Sc3Ti3VMoN8 (R-3m) / ML-r2SCAN / shear modulus μ 183 GPa
Cs3BiO4 (Pnma, #62) / ML-HSE06 / high-frequency relative permittivity 3.0
ZnCN2 (R-3m), interstitial N / ML-r²SCAN with HSE06 band edges (remark: further charges may be stable) / donor level (+1/0) above Ev 0.3 eV
MgSi2Ge2O9 (C2, #5) / ML-r2SCAN / lattice contribution to the thermal conductivity at 300 K (directional average, single isotope per element, r2SCAN + BTE) 6 W m-1 K-1
PbLa2O5 (Pnma, #62) / ML-r2SCAN / conduction-band effective mass 0.6 mₑ
Fm-3m SrF2(111) on Fm-3m SrSe(100) / ML-r²SCAN+rVV10 (remark: this method failed a lab check) / separation work 0.5 J m⁻²
β-Ga2O3 (001)/TaPt3 interface / ML-r2SCAN / interface energy E_int 1.6 J m⁻²
SiGe3 covered by a-Si0.7Ta0.3O2 / ML-r²SCAN with hybrid band edges (remark: a learned potential made the glass; this method failed a lab check) / conduction band step from SiGe3 to Si0.7Ta0.3O2 2.3 eV